The numbers that follow are not calculations or measurements: all are machine-learned estimates of what the specified method would give. Some random noise has been added.

The entry for a single Ni interstitial immediately neighbouring the C_O substitutional defect in TiO2 (P42/mnm) records the ML-predicted HSE06 binding energy (cost of moving the two defects far apart, all species neutral) as 2.3 eV.
What does ML-predicted HSE06 give for the pair stabilization energy (energy saved by combining two neutral defects into a neutral complex) of substitutional Sn on the Si site and Ru on a host lattice site in adjacent positions in the Si lattice? 0.16 eV.
The ML-predicted HSE06 data give the pairwise binding energy for an interstitial Li atom adjacent to the Sn-on-Ge substitution in SiGe (remark: all defects neutral) as 0.29 eV.
The ML-predicted r2SCAN dopant segregation energy (positive if the dopant prefers the semiconductor interior to every interface site) for a single Cu interstitial at the boundary between SiGe(001) and a film of CaSi (remark: an idealized interface) is -0.9 eV.
For a system consisting of one Te atom in place of a host As atom adjacent to an extra Pt atom between lattice sites in InGaAs2 (remark: all defects neutral), the ML-predicted HSE06 binding energy is 0.1 eV.
Here the defect-defect binding energy for a defect pair in CeO2 (Fm-3m) with substitutional Li on the Ce site next to one Al atom in an interstitial position (remark: all defects neutral) is given by ML-predicted HSE06 as 5.4 eV.
This section concerns an interstitial Sc atom and a single As atom replacing C side by side in 3C-SiC (remark: all defects neutral), whose defect-defect binding energy in ML-predicted HSE06 is about 0.4 eV.
Within ML-predicted r2SCAN, the relaxed work of separation (impurity left on the energetically preferred surface) for TiAl(101) on ZrO2(210) (polar orthorhombic hafnia structure) with Si at a coverage of 0.81 ML between them (remark: not checked against measurements) comes to about 1.0 J/m².
Our ML-predicted HSE06 estimate of the pairing energy (isolated neutral defects minus neutral pair, positive if bound) for B substituting for Ga with the Mo-on-Ga substitution as its nearest neighbour in GaN is about 1.4 eV.
Going by ML-predicted HSE06, the neutral-interstitial binding energy for a vacant site bordered by three N in substitutional positions in silicon after capturing interstitial Nb should be 1.87 eV.
According to ML-predicted r2SCAN+rVV10, the relaxed separation work for Sn(100) in contact with fluorite-type CoSi2(110) across an interface containing 5.9 atoms/nm² of O (remark: this method has passed no lab check, and failed one on pairs that react) equals 1.3 J/m2.
As for one Na atom in an interstitial position at the Sr5Si3 (relaxed from COD 8101453)/SiGe(001) interface (remark: an idealized interface), the best-site segregation energy with ML-predicted r2SCAN comes out at -1.20 eV.
Next is vanadium at an interstitial site directly beside Ba substituting for La in hexagonal La2O3, where ML-predicted HSE06 puts the pair binding energy (energy of the isolated neutral defects minus that of the neutral pair) at 3.9 eV.
We consider the TiN(001)/ZrO2(100) (polar orthorhombic hafnia structure) stack with 3.1e14 Cl atoms per square centimetre between the layers (remark: not checked against measurements), for which the ML-predicted r2SCAN interfacial work of separation is 0.4 J/m².
If you need the solute segregation energy (energy with the dopant at its preferred interface site less that with it in the semiconductor) for N at an interstitial site at the plane of contact between HfN and Si(110) (remark: an idealized interface), ML-predicted r2SCAN gives about -1.80 eV.
For the interfacial dopant segregation energy of an interface between ZrGe2 (C49) and Ge(001) containing interstitial Sc (remark: an idealized interface), ML-predicted r2SCAN yields about -3.1 eV.
